Estimates, from a fitted model

For each compound: ML-estimated volume per atom [Å³ per atom]; ML-estimated compression modulus [GPa]; ML-estimated formation enthalpy [eV atom⁻¹]
Te18H10Cl2O2S2 = 22.7 20.0 -0.17
SmCeBr4 = 31.7 23.5 -2.10
Sc2CrNi5B2 = 11.62 182 -0.50
Sr4Gd2Ir9O25 = 12.60 176 -1.77
CoBi2SeO7 = 14.13 72 -1.16
N2H16GaC6As2O6 = 9.64 16.4 -0.55
Cs2MnH2OF5 = 16.60 21.7 -2.46
NaS2Si = 22.1 27.8 -1.13